# Approximate values from a learned model for possibly hypothetical materials (not simulated directly)

ML-r2SCAN gives monoclinic HfPd2Au2 (space group No. 12) a free-carrier plasma frequency of 4.33 eV.
ML-r2SCAN gives tetragonal Bi2MnCoIr2Ga2 (space group No. 115) a free-carrier plasma frequency of 3.92 eV.
ML-r2SCAN predicts that tetragonal Ti17MoIrPt (space group No. 123) has a free-carrier plasma frequency of 2.90 eV.
ML-r2SCAN predicts that trigonal YAl2Ge2 (space group No. 164) has a free-carrier plasma frequency of 4.81 eV.
ML-r2SCAN gives trigonal Mn13GeN (space group No. 164) a free-carrier plasma frequency of 2.36 eV.
ML-r2SCAN predicts that monoclinic La3YNi2 (space group No. 12) has a free-carrier plasma frequency of 2.33 eV.
ML-r2SCAN predicts that tetragonal ScCo4Ga2 (space group No. 136) has a free-carrier plasma frequency of 3.70 eV.
ML-r2SCAN predicts that monoclinic Sc4W2C3S3 (space group No. 15) has a free-carrier plasma frequency of 1.38 eV.